Machine-learning estimates, not calculations

LaPt2(111) [Fd-3m]/lanthanum rhodate (110) [Pnma] interface / surrogate r²SCAN+rVV10 (remark: this method failed a lab check: work of separation) / separation work 3.94 J m⁻²
platinum(111) [Fm-3m]/sodium iodide (100) [Fm-3m] interface / surrogate r²SCAN+rVV10 (remark: this method failed a lab check: work of separation) / separation work 0.76 J m⁻²
nickel nitride (0001) [P6_322]/aluminum antimonide (111)B [F-43m] interface / surrogate r²SCAN+rVV10 (remark: this method failed a lab check: work of separation) / separation work 2.89 J m⁻²
iridium(111) [Fm-3m]/Pd16S7(110) [I-43m] interface / surrogate r²SCAN+rVV10 / separation work 3.25 J m⁻²
Co2Al9(001) [P2_1/c]/YNiSb(110) [F-43m] interface / surrogate r²SCAN+rVV10 (remark: this method failed a lab check: work of separation) / separation work 2.33 J m⁻²
Pt3Sn(111) in contact with molybdenum disilicide-structured molybdenum disilicide (101) / surrogate r²SCAN+rVV10 (remark: this method has passed no lab check, and failed one on pairs that react) / ideal work of separation (W_sep) 3.34 J m⁻²
Pnma SrV2O6(001) on Fm-3m KF(100) / surrogate r²SCAN+rVV10 / separation work 0.31 J m⁻²
LaPd3(100) [Pm-3m]/Sr3Sn2O7(100) [Cmcm] interface / surrogate r²SCAN+rVV10 (remark: this method failed a lab check: work of separation) / separation work 1.91 J m⁻²
ruthenium aluminide (110) [Pm-3m]/magnesium tetraboride (101) [Pnma] interface / surrogate r²SCAN+rVV10 (remark: this method failed a lab check: work of separation) / separation work 2.81 J m⁻²
copper diselenide (101) [Pnnm]/BaAg2(011) [Imma] interface / surrogate r²SCAN+rVV10 / separation work 1.53 J m⁻²
NbAu2(10-10) [P6/mmm]/tantalum(111) [Im-3m] interface / surrogate r²SCAN+rVV10 / separation work 5.16 J m⁻²
lanthanum oxychloride (001) [P4/nmm]/osmium diphosphide (101) [Pnnm] interface / surrogate r²SCAN+rVV10 / separation work 0.7 J m⁻²
ThGe(100) [Fm-3m]/actinium oxybromide (001) [P4/nmm] interface / surrogate r²SCAN+rVV10 (remark: this method failed a lab check: work of separation) / separation work 0.6 J m⁻²
Pd16S7(110) [I-43m]/potassium chloride (110) [Fm-3m] interface / surrogate r²SCAN+rVV10 (remark: this method failed a lab check: work of separation) / separation work 0.73 J m⁻²
niobium diselenide (0001) [P6_3/mmc]/Nb3Au(111) [Pm-3n] interface / surrogate r²SCAN+rVV10 / separation work 2.24 J m⁻²
Pm-3m ZrRu(111) on P6322 Ni3N(0001) / surrogate r²SCAN+rVV10 / separation work 4.46 J m⁻²